| Crystal | Symmetry | System | Functional | Remark | Result |
|---|---|---|---|---|---|
| PtMgNiGe | R3m | - | ML-r²SCAN+rVV10 | - | ħω_p 6.3 eV |
| RuAl (110)–BaO-terminated cubic perovskite-type BaTiO3 (001) interface | - | - | ML-r²SCAN+rVV10 | this method failed a lab check | W_sep 0.7 J/m² |
| glassy Ca63Cu37 | - | - | ML-DFT (r2SCAN) | a learned potential made the glass | formation energy per atom 0.0 eV/atom |
| Sr0.5Ca0.5HfO3/NaSbO3, strained to SrTiO3 (001) | - | - | an ML model of a dielectric-dependent hybrid+SOC | this method failed a lab check | valence band lineup (Sr0.5Ca0.5HfO3 measured from NaSbO3) 0.5 eV |
| MgV5Cu2 | P-4m2 | - | ML-DFT (r2SCAN) | - | ħω_p 2.2 eV |
| Ca2YAgTe4 | P2/m | at 300 K | ML-r²SCAN+rVV10 | - | monoisotopic lattice thermal conductivity 1.1 W m⁻¹ K⁻¹ |
| ZnS | C2/c | (11-1) surface | ML-r²SCAN+rVV10 | - | ionisation energy 6.4 eV |
| amorphous Ta91Zr9 oxide | - | - | ML-r²SCAN+rVV10 | a learned potential made the glass | density (d) 7.4 g/cm³ |
| Na3Fe4Te3Se5 | P1 | - | ML-r²SCAN+rVV10 | - | E_f -0.6 eV/atom |
| GaAs0.0625Sb0.9375/InP0.4375Sb0.5625, strained to AlSb (001) | - | - | ML-HSE06+SOC | this method failed a lab check | valence band lineup (GaAs0.0625Sb0.9375 measured from InP0.4375Sb0.5625) 0.2 eV |
| Ta3Sr on a-ZrO2 | - | - | ML-DFT (r2SCAN) | a learned potential made the glass | work per unit area to separate the interface without relaxation 2.7 J/m² |
| K3Ba3BeHg2Sb2P | P3m1 | - | ML-r²SCAN+rVV10 | - | E_f -0.7 eV/atom |